A fitted model's guesses for real and hypothetical materials.

ML-DFT-r2SCAN run on Ni2Al5 in P63/mmc, neutral Ni vacancy, Ni-rich finished: formation energy E_f = 1.82 eV
ML-r2SCAN+rVV10 run on CaAs2Se4 in Pc, neutral Ca vacancy, Ca-rich finished: formation energy E_f = 5.94 eV
ML-DFT-r2SCAN run on Ca2FeSn2 in C2/m, neutral Ca-site vacancy, under calcium-rich conditions finished: formation energy E_f = 2.30 eV
ML-DFT-r2SCAN run on atacamite-type Cd2(OH)3Cl, neutral O-site vacancy, under oxygen-rich conditions finished: formation energy E_f = 3.24 eV